Learned estimates of DFT results for real and hypothetical materials (not simulated directly)

We ran ML-r2SCAN on a (10-14)-oriented surface of nordenskiöldine (CaSn(BO3)2) and found that its energy of occupied surface states above the valence band maximum is 0.77 eV. When a (210)-oriented surface of Al2GeO5 in Pnma, orthorhombic is calculated with ML-r2SCAN, the energy of occupied surface states above the valence band maximum is 0.540 eV. When the (11-20) surface of Na3Li5Ag2F10 in R3 is calculated with ML-r2SCAN, the energy of occupied surface states above the valence band maximum is 0.250 eV. We ran ML-r2SCAN on the (131) surface of RaSiN2 in Cmce and found that its energy of occupied surface states above the valence band maximum is 0.159 eV. We ran ML-r2SCAN on a (112)-oriented surface of IrSn4O10 (iridium tin oxide) in P-1, triclinic and found that its energy of occupied surface states above the valence band maximum is 0.191 eV. We ran ML-r²SCAN+rVV10 on a (110)-oriented surface of Ag2InSbTe4 in Pmn21, orthorhombic and found that its energy of occupied surface states above the valence band maximum is 0.127 eV. When a (11-1)-oriented surface of Bi14MoO24 (bismuth molybdenum oxide) in P1, triclinic is calculated with ML-r2SCAN, the energy of occupied surface states above the valence band maximum is 0.186 eV. We ran ML-r2SCAN on a (11-1)-oriented surface of LaUO4F in C2/m, monoclinic and found that its energy of occupied surface states above the valence band maximum is 0.280 eV. When a (0001)-oriented surface of Ba3Ge2O8 in R-3m, rhombohedral is calculated with ML-r²SCAN+U, the energy of occupied surface states above the valence band maximum is 0.179 eV. When a (01-11)-oriented surface of Cs2TiF6 (cesium titanium fluoride) in P-3m1, trigonal is calculated with ML-r2SCAN, the energy of occupied surface states above the valence band maximum is 0.225 eV. We ran ML-r2SCAN on a (010)-oriented surface of Ba2AcMgBS3O3 in Imm2, orthorhombic and found that its energy of occupied surface states above the valence band maximum is 0.73 eV. When a (101)-oriented surface of AlHfF7 (aluminum hafnium fluoride) in Pnma, orthorhombic is calculated with ML-r2SCAN, the energy of occupied surface states above the valence band maximum is 1.30 eV. When a (114)-oriented surface of Nd4CuO7 (neodymium copper oxide) in P-1, triclinic is calculated with ML-r2SCAN, the energy of occupied surface states above the valence band maximum is 0.185 eV. When a (110)-oriented surface of BeH2 (beryllium hydride) in P42/mnm, tetragonal is calculated with ML-r2SCAN, the energy of occupied surface states above the valence band maximum is 0.489 eV. We ran ML-r2SCAN on a (110)-oriented surface of LiCu(SO4)I in C2/c, monoclinic and found that its energy of occupied surface states above the valence band maximum is 0.210 eV. When a (11-1)-oriented surface of BaY2Ge2O8 in C2/c, monoclinic is calculated with ML-r2SCAN, the energy of occupied surface states above the valence band maximum is 0.67 eV. When a (100)-oriented surface of Zr3BN5 in P4/ncc, tetragonal is calculated with ML-r2SCAN, the energy of occupied surface states above the valence band maximum is 0.145 eV. When the (01-1) surface of CaBi2Sc4O10 in P-1 is calculated with ML-r2SCAN, the energy of occupied surface states above the valence band maximum is 0.213 eV. When a (102)-oriented surface of Ag2BAlSe4 in I-4, tetragonal is calculated with ML-r²SCAN+rVV10, the energy of occupied surface states above the valence band maximum is 0.283 eV. We ran ML-r2SCAN on a (101)-oriented surface of chalcopyrite GeBeP2 and found that its energy of occupied surface states above the valence band maximum is 0.288 eV. When the (010) surface of Sr2CaLu4S4O5 in Fmm2 is calculated with ML-r2SCAN, the energy of occupied surface states above the valence band maximum is 0.65 eV. When a (10-1)-oriented surface of ZnInSbF6 in C2, monoclinic is calculated with ML-r²SCAN+U, the energy of occupied surface states above the valence band maximum is 0.156 eV. We ran ML-r2SCAN on a (100)-oriented surface of PbYGaO4 (lead yttrium gallium oxide) in Pnma, orthorhombic and found that its energy of occupied surface states above the valence band maximum is 0.268 eV. When a (10-2)-oriented surface of SrSnSiO5 in C2/c, monoclinic is calculated with ML-r2SCAN, the energy of occupied surface states above the valence band maximum is 1.12 eV. When a (001)-oriented surface of Sr2TaN3 (strontium tantalum nitride) in C2/c, monoclinic is calculated with ML-r2SCAN, the energy of occupied surface states above the valence band maximum is 0.349 eV. When the (01-12) surface of BaCuO2 in P3121 is calculated with ML-r2SCAN, the energy of occupied surface states above the valence band maximum is 0.213 eV. We ran ML-r2SCAN on a (100)-oriented surface of InAlN2 (indium aluminum nitride) in I-42d, tetragonal and found that its energy of occupied surface states above the valence band maximum is 0.360 eV. We ran ML-r2SCAN on a (100)-oriented surface of BaLa2O4 (barium lanthanum oxide) in Fd-3m, cubic and found that its energy of occupied surface states above the valence band maximum is 0.370 eV. When the (001) surface of Sr3MoN4 in C2/c is calculated with ML-r2SCAN, the energy of occupied surface states above the valence band maximum is 0.213 eV. When a (010)-oriented surface of CaCo2SiO6 in C2/m, monoclinic is calculated with ML-r²SCAN+U, the energy of occupied surface states above the valence band maximum is 0.78 eV. When a (110)-oriented surface of AgMg2LuS4 (silver magnesium lutetium sulfide) in I-42m, tetragonal is calculated with ML-r2SCAN, the energy of occupied surface states above the valence band maximum is 0.190 eV. We ran ML-r2SCAN on a (010)-oriented surface of AuAsO4 in C2/c, monoclinic and found that its energy of occupied surface states above the valence band maximum is 0.260 eV.